# Estimates from a network trained on simulations for possibly hypothetical materials

compound & symmetry & case & method & remark & result \\
\hline
IrSi(010)/WC(10$\bar{1}$0) junction & - & - & ML-r2SCAN+rVV10 & this method failed a lab check & interfacial work of separation 3.95 J/m² \\
monoclinic YW$_{2}$SiP & C2/m & - & ML-DFT (r2SCAN) & - & estimated bandgap energy 0.00 eV \\
Ba3SiTeS4 & I4/mcm & neutral Te vacancy, Te-rich & ML-DFT (r2SCAN) & - & formation energy E$_{f}$ 3.23 eV \\
I4/mmm Mn2Au(001) on Fm-3m BaS(100) & - & - & ML-r2SCAN+rVV10 with HSE06 band edges & this method failed a lab check & electron Schottky barrier 0.53 eV \\
Nb18BiSb7Se3 & R-3m & (01-12) surface & an ML model of the study of adsorption in HSE06 (starting from r2SCAN's structures) & - & HSE06 adsorption energy of H -1.10 eV \\
amorphous P34Y11Si29S26 & - & - & ML-DFT (r2SCAN) & a learned potential made the glass & ε(0) 12.6 \\
tetragonal Cr$_{2}$MoHg & P4/nmm & (103) face & an ML model of the study of adsorption in HSE06 (starting from r2SCAN's structures) & - & HSE06 adsorption energy of H -0.77 eV \\
amorphous Si64H33N3 at 1.890 g/cm³ & - & - & ML-r2SCAN+rVV10 & a learned potential made the glass & modulus of elasticity 61 GPa \\
rhombohedral HeB$_{12}$ & R$\bar{3}$m & - & ML-HSE06+D3 & - & heat of formation 0.01 eV/atom \\
melt-quenched amorphous Co$_{0.42}$Ni$_{0.1}$B$_{0.48}$ & - & - & ML-DFT (r2SCAN) & a learned potential made the glass & energy of formation from the elements -0.05 eV/atom \\
TaS$_{2}$–ML GaSe interface & - & - & ML-r2SCAN+rVV10 & - & unrelaxed work of separation W$_{sep}$ 0.26 J/m² \\
cubic Sc$_{6}$Mg$_{2}$CN & Fm$\bar{3}$m & - & ML-DFT (r2SCAN) & - & intrinsic resistivity at 300 K 64 micro-ohm cm \\
tetragonal ScSr$_{12}$ & I4/mmm & (Sc_Sr + Sr_Sc) defect complex, charge: 0 & ML-DFT (r2SCAN) & - & swap energy ΔE$_{swap}$ for two nearby atoms 0.31 eV \\
GaP(110)/MgI$_{2}$(0001) interface, lattice match 2 & - & - & ML-r2SCAN+rVV10 with HSE06 band edges & - & valence band offset (GaP relative to MgI$_{2}$) 1.04 eV \\
orthorhombic AgBi$_{2}$SbTeO$_{9}$ & Amm2 & - & ML-DFT (r2SCAN) & - & static k value 26.7 \\
hexagonal La$_{3}$Co$_{7}$B$_{2}$ & P6$_{3}$/mmc & - & ML-DFT (r2SCAN) & - & heat of formation -0.10 eV/atom \\
monoclinic MgH$_{2}$Se$_{2}$O$_{8}$ & P2$_{1}$/c & (101) face & ML-DFT (r2SCAN) & - & γ$_{surf}$ 0.28 J/m² \\
Sr3FeRhO6 & R-3c & Fe and Rh on each other's sites, charge: 0 & ML-r2SCAN+U & - & swap energy ΔE$_{swap}$ for two nearby atoms 1.24 eV \\
melt-quenched amorphous Ge$_{0.05}$Sb$_{0.41}$Se$_{0.54}$ & - & - & an ML model of a learned potential & - & dens. 5.16 g/cm3 \\
Zr2ZnGa3 & Fmmm & - & ML-DFT (r2SCAN) & - & shear modulus G 82 GPa \\
NbAs(103) on top of monoclinic HfO$_{2}$(11$\bar{1}$) & - & - & ML-r2SCAN+rVV10 with HSE06 band edges & this method failed a lab check & electron Schottky barrier 2.10 eV \\
interface of Sr$_{x}$Pb$_{1-x}$SnO$_{3}$ (x = 0.5) with Sr$_{x}$Ca$_{1-x}$ZrO$_{3}$ (x = 0.5) (substrate: LaAl$_{0.5}$Ga$_{0.5}$O$_{3}$(001)) & - & - & an ML model of a dielectric-dependent hybrid+SOC & this method failed a lab check & conduction band offset (Sr$_{0.5}$Ca$_{0.5}$ZrO$_{3}$ relative to Sr$_{0.5}$Pb$_{0.5}$SnO$_{3}$) 1.50 eV \\
Ba2Sc2Fe2GeSe10 & I222 & - & ML-r2SCAN+rVV10 & - & electron band mass 2.74 mₑ \\
KPrO$_{2}$(10$\bar{1}$4)/InP(110) interface & - & - & ML-r2SCAN+rVV10 with HSE06 band edges & 4f levels left out & valence band offset (KPrO$_{2}$ relative to InP) -1.29 eV \\